Compound  Space group  System  Theory  Result
Rh₄La₂As₃P  P4̄m2, tetragonal  -  ML-r2SCAN  magnetic moment per atom 0.00 Bohr magnetons per atom
Mo₁₆PtMg₇O₃₂  P1, triclinic  -  ML-HSE06, on the structure from r²SCAN+U, of the electrons alone, at long wavelengths  refr. index 2.3
Pt₂Mg₄La  P4₂/mnm, tetragonal  -  ML-r2SCAN  bulk modulus B 74 GPa
CdCl₂(0001) (R3̄m)/PoO₂(111) (Fm3̄m) stack  -  -  ML-r²SCAN+rVV10  shortest interfacial contact distance 3.3 Å
AcIn(AsO4)2  I-4  at 300 K  ML-r2SCAN  percent 4-phonon contribution to τ⁻¹ of heat-carrying phonons 14
Sn₆Ag₃Al₄Mg₂  P4/mbm, tetragonal  -  ML-r2SCAN  interband contribution to ε_2 at 3 eV 12
Fe₃Mg₂O₈  P6₃mc, hexagonal  -  ML-r²SCAN+U shifted to the HSE06 gap  refractive index at 589 nm 2.9
InKCl₄  P31c, trigonal  -  ML-r²SCAN+rVV10  hole density-of-states effective mass 12 m_0